Estimates, from a fitted model

For each compound: ML-estimated fundamental gap [eV]; ML-estimated bulk modulus [gigapascals]; ML-estimated atomic volume [Å³/atom]
BN0.96S0.04, 5.5, 170, 8.57
Zr2ScCuO6, 3.0, 150, 12.41
Mg2TeSe [P63mc], 3.5, 46, 29.1
Rb3B6ClO10, 6.8, 55, 13.77
GaAs0.89P0.11, 1.5, 76, 22.4
Nb2Ni3S8, 0.8, 36, 17.92
V0.5Hf0.08N0.5O1.92, 2.6, 26, 15.14
LiRuCoO4, 0.8, 120, 10.39
Mg6Si6H12O24, 7.5, 59, 9.86
CuGaS1.2Se0.8, 2.1, 80, 19.90
AlSb2Se4Cl, 1.5, 27, 26.7
Cl2Pb0.9Yb0.1, 3.9, 30, 26.8
In2Se2.88S0.12 [Fddd], 1.6, 36, 27.6
Si0.97Ge0.03, 1.1, 90, 20.2
CsEr2Na0.03Ag2.97Te5, 1.3, 34, 30.9
Dy3Ta3SiO14, 4.9, 180, 12.10
LiGa5Te8, 1.4, 31, 30.3
Pd2PrPO6, 2.3, 100, 13.34
RbSbWO6, 3.3, 100, 15.06
Ba1.6Ca0.4Sr2As2O, 1.3, 46, 28.3
Mn2IN3, 2.1, 45, 17.03
Dy3Al0.5SiSe3.5S3.5, 2.1, 67, 22.4
Br1.9Cs2F4.1Sn, 4.0, 14, 26.0
Na2Al2Sc0.08B1.92O7, 5.3, 66, 12.06
Ba1.6Cu0.4NiWO6, 2.5, 130, 12.90
Rb2SeBr4Cl2, 2.2, 16, 31.3
BaZr0.88Fe0.12O3, 3.0, 150, 14.47
W0.91Mn0.09O2 [P42/mnm], 1.1, 240, 11.18
Ba2ZnO2Br2, 3.8, 43, 22.8
CuGa0.2In0.8Se2, 1.1, 58, 23.8
KZn2Ag2BiSe5, 1.2, 38, 24.7
AlF0.25Cl2.75, 7.0, 17, 22.5